Estimated by a model fitted to DFT

## ZrSi$_{2}$(021) [Cmcm] covered by Zr(0001) [P6$_{3}$/mmc]
surrogate r2SCAN+rVV10 results
work of separation (WoS): 3.69 J m⁻²

## NiSi(011) [Pnma] covered by Fe(100) [Im-3m]
surrogate r2SCAN+rVV10 results
work of separation (WoS): 3.63 J m⁻²

## NbP(101) [I4$_{1}$md] covered by V$_{3}$Sb(111) [Pm-3n]
surrogate r2SCAN+rVV10 results
work of separation (WoS): 4.09 J m⁻²

## Sr(111) deposited on Ni$_{2}$B(101)
surrogate r2SCAN+rVV10 results
remark: this method has passed no lab check, and failed one on pairs that react
interfacial cleavage energy: 2.66 J m⁻²

## HfGeTe$_{4}$(010) [Cmc2$_{1}$] covered by Mg$_{2}$Sn(110) [Fm-3m]
surrogate r2SCAN+rVV10 results
work of separation (WoS): 0.48 J m⁻²

## LaCuO$_{2}$(01-12) [R-3m] covered by Nb$_{3}$B$_{2}$(100) [P4/mbm]
surrogate r2SCAN+rVV10 results
remark: this method failed a lab check: work of separation
work of separation (WoS): 2.29 J m⁻²

## Ga(010) deposited on Li$_{3}$PO$_{4}$(010)
surrogate r2SCAN+rVV10 results
remark: this method failed a lab check: a work of adhesion's change between two substrates
interfacial cleavage energy: 0.37 J m⁻²

## LaFeO$_{3}$(110) [Pnma] covered by CuAu$_{3}$(110) [Pm-3m]
surrogate r2SCAN+rVV10 results
remark: this method failed a lab check: work of separation
work of separation (WoS): 1.26 J m⁻²

## Pd$_{2}$Ge(10-10) [P-62m] covered by TiB(001) [Pnma]
surrogate r2SCAN+rVV10 results
work of separation (WoS): 3.74 J m⁻²

## Fd-3m ZrW2(110) on I-42m Cu2HgGeS4(110)
surrogate r2SCAN+rVV10 results
remark: this method failed a lab check: work of separation
work of separation (WoS): 3.54 J m⁻²

## LaSb(100) [Fm-3m] covered by Ti$_{2}$AlN(0001) [P6$_{3}$/mmc]
surrogate r2SCAN+rVV10 results
work of separation (WoS): 2.38 J m⁻²

## P63/mmc Cr2AlC(0001) on P-421m BaSe3(100)
surrogate r2SCAN+rVV10 results
remark: this method failed a lab check: work of separation
work of separation (WoS): 3.35 J m⁻²

## Pd(110) [Fm-3m] covered by InTe(111) [Fm-3m]
surrogate r2SCAN+rVV10 results
work of separation (WoS): 2.92 J m⁻²

## Fm-3m LaMg3(100) on P4/mmm MnIr(112)
surrogate r2SCAN+rVV10 results
work of separation (WoS): 3.15 J m⁻²

## Mg$_{2}$Ge(110) [Fm-3m] covered by Sm(0001) [P6$_{3}$/mmc]
surrogate r2SCAN+rVV10 results
remark: this method failed a lab check: work of separation
work of separation (WoS): 1.73 J m⁻²

## C2/m TaSb2(001) on Pna21 ZnGeN2(010)
surrogate r2SCAN+rVV10 results
remark: this method failed a lab check: work of separation
work of separation (WoS): 2.78 J m⁻²

## SnO$_{2}$(100) [P4$_{2}$/mnm] covered by Sm$_{2}$O$_{2}$S(0001) [P-3m1]
surrogate r2SCAN+rVV10 results
work of separation (WoS): 1.43 J m⁻²

## Sr$_{3}$GeO(001) [Pnma] covered by C(110) [Fd-3m]
surrogate r2SCAN+rVV10 results
work of separation (WoS): 1.55 J m⁻²

## CoAl(110) deposited on Y$_{2}$Si$_{2}$O$_{7}$(111)
surrogate r2SCAN+rVV10 results
remark: this method failed a lab check: a work of adhesion's change between two substrates
interfacial cleavage energy: 0.99 J m⁻²

## Cmce CoGe2(110) on P3121 BaZnO2(01-12)
surrogate r2SCAN+rVV10 results
remark: this method failed a lab check: work of separation
work of separation (WoS): 1.51 J m⁻²

## NaBiO$_{3}$(0001) [R-3] covered by PtF$_{4}$(010) [Fdd2]
surrogate r2SCAN+rVV10 results
work of separation (WoS): 0.72 J m⁻²

## MgI$_{2}$(0001) [P-3m1] covered by SrZrN$_{2}$(10-14) [R-3m]
surrogate r2SCAN+rVV10 results
work of separation (WoS): 0.31 J m⁻²

## Ca$_{4}$Sb$_{2}$O(001) [I4/mmm] covered by BaHBr(001) [P4/nmm]
surrogate r2SCAN+rVV10 results
work of separation (WoS): 0.65 J m⁻²

## Ar(110) [Fm-3m] covered by MoP(10-11) [P-6m2]
surrogate r2SCAN+rVV10 results
remark: this method failed a lab check: work of separation
work of separation (WoS): 0.25 J m⁻²